Machine-learning estimates, not calculations

| compound | symmetry | system | method | result |
|---|---|---|---|---|
| rutile GeO2 | - | V_O-Cu_Ge | ML-predicted HSE06 | binding energy (positive if they attract) (between neutral defects) 5.64 eV |
| 4H-SiC | No. 186 | Li_i-C_i | ML-estimated HSE06 | binding energy (positive if they attract) (C_i(+1) + Li_i(+1) → C_i–Li_i(+2)) 0.21 eV |
| wurtzite GaN | - | F_i-Sn_Ga | ML-estimated HSE06 | binding energy (positive if they attract) (Sn_Ga(+1) + F_i(-1) → Sn_Ga–F_i(0)) 0.62 eV |
| c-Si | - | Sc_Si-Bi_Si | ML-predicted HSE06 | binding energy (positive if they attract) (Bi_Si(+1) + Sc_Si(0) → Bi_Si–Sc_Si(+1)) 0.54 eV |
| rutile TiO2 | - | Te_O-C_O | ML-HSE06 | binding energy (positive if they attract) (C_O(+6) + Te_O(+2) → C_O–Te_O(+8)) 0.06 eV |
| beta-Si3N4 | - | V_N-As_N | ML-estimated HSE06 | binding energy (positive if they attract) (Fermi level at the valence band's top) -0.54 eV |
| C | No. 227 | Na_i-Sn_C | estimated HSE06 | binding energy (positive if they attract) (between neutral defects) 0.03 eV |
| monoclinic Ga2O3 | - | Li_Ga-Cu_Ga | ML-estimated HSE06 | binding energy (positive if they attract) (Cu_Ga(0) + Li_Ga(+1) → Cu_Ga–Li_Ga(+1)) 0.95 eV |
| α-quartz SiO2 | - | Lu_Si-Ca_Si | ML-HSE06 | binding energy (positive if they attract) (between neutral defects) 2.3 eV |
| monoclinic HfO2 | P21/c | Sn on Hf's site next to interstitial H | estimated HSE06 | binding energy (positive if they attract) (Sn_Hf(0) + H_i(-1) → Sn_Hf–H_i(-1)) 0.41 eV |
| CuAu-I ordered InGaAs2 | No. 115 | Cr_i-Y_Ga, an ordered alloy | surrogate HSE06 | binding energy (positive if they attract) (between neutral defects) 0.18 eV |
| HfSiO4 | No. 141 | C_i-C_Si | ML-estimated HSE06 | binding energy (positive if they attract) (C_Si(0) + C_i(0) → C_Si–C_i(0)) 2.6 eV |